Machine-learning estimates, not calculations

wurtzite AlN in P63mc, Re on Al's site next to Si on Al's site by estimated HSE06 hybrid DFT -> pairing energy ((Re_Al–Si_Al)× from Re_Al′ + Si_Al•, positive means attraction) 0.73 eV